# Values estimated by a neural network for known or invented materials (not first-principles results)

- Mo3Ga in contact with amorphous SiO2: ML-r²SCAN (remark: a learned potential made the glass; this method failed a lab check) effective gate work function φ_m,eff 4.2 eV
- Pb3Zn on amorphous ZrO2 with 2 O/nm² between them: ML-r²SCAN (remark: a learned potential made the glass; this method failed a lab check) effective gate work function φ_m,eff 4.4 eV
- W3Cu in contact with amorphous ZrO2, with 7 O/nm² at the interface: ML-r²SCAN (remark: a learned potential made the glass; this method failed a lab check) effective gate work function φ_m,eff 4.5 eV
- Pd3La in contact with amorphous HfSiO4: ML-r²SCAN (remark: a learned potential made the glass; this method failed a lab check) effective gate work function φ_m,eff 4.1 eV
- Ir3Be on amorphous ZrO2: ML-r²SCAN (remark: a learned potential made the glass; this method failed a lab check) effective gate work function φ_m,eff 4.6 eV
- RuW in contact with amorphous Al2O3: ML-r²SCAN (remark: a learned potential made the glass; this method failed a lab check) effective gate work function φ_m,eff 4.2 eV
- GaSn in contact with amorphous HfO2: ML-r²SCAN (remark: a learned potential made the glass; this method failed a lab check) effective gate work function φ_m,eff 4.1 eV
- crystalline Hf3TaN4 in contact with amorphous ZrO2, with 7 O/nm² at the interface: ML-r²SCAN (remark: a learned potential made the glass; this method failed a lab check) effective gate work function φ_m,eff 4.0 eV